Estimates for ideal, clean interfaces

According to ML-r2SCAN+rVV10, hexagonal MoP(10-10) on wurtzite-stannite Cu2CdSiSe4(010) (remark: this method failed a lab check: work of separation) has a work of separation per unit area of 0.78 J/m^2. At the ML-r2SCAN+rVV10 level, CoAl(110) on Ta-ended TaN(0001) (ε-TaN structure) (remark: this method has passed no lab check, and failed one on pairs that react) shows an interface separation energy of 5.27 J/m^2. At the ML-r2SCAN+rVV10 level, tetragonal FeGa3(001) on tetragonal RbN3(001) shows a work of separation per unit area of 0.54 J/m^2. At the ML-r2SCAN+rVV10 level, NiAl(110) on TiSi-terminated Ti5Si3(10−11) (Mn5Si3 type) (remark: this method has passed no lab check, and failed one on pairs that react) shows an interface separation energy of 2.84 J/m^2. According to ML-r2SCAN+rVV10, face-centered cubic Au(110) on hexagonal NbSi2(0001) has a work of separation per unit area of 2.99 J/m^2. According to ML-r2SCAN+rVV10, Pd(111) on NaF(001) (rock salt type) (remark: this method failed a lab check: a work of adhesion's change between two substrates) has an interface separation energy of 0.47 J/m^2. At the ML-r2SCAN+rVV10 level, body-centered cubic W(110) on tetragonal CdAs2(100) (remark: this method failed a lab check: work of separation) shows a work of separation per unit area of 2.08 J/m^2. According to ML-r2SCAN+rVV10, cubic V3Ge(100) on L12 TmIn3(110) has a work of separation per unit area of 2.63 J/m^2. According to ML-r2SCAN+rVV10, Fe(110) on Ni2Si(101) (Co2Si type) (remark: this method has passed no lab check, and failed one on pairs that react) has an interface separation energy of 4.6 J/m^2. At the ML-r2SCAN+rVV10 level, CaF2-type NiSi2(111) on tetragonal SnO2(100) (remark: this method failed a lab check: work of separation) shows a work of separation per unit area of 1.81 J/m^2. At the ML-r2SCAN+rVV10 level, Pnma BaCu2S2(100) on Pm-3m BaSnO3(100) shows a work of separation per unit area of 1.49 J/m^2. At the ML-r2SCAN+rVV10 level, Fd-3m ZrMo2(110) on R-3m KPrO2(10-14) (remark: this method failed a lab check: work of separation) shows a work of separation per unit area of 1.23 J/m^2.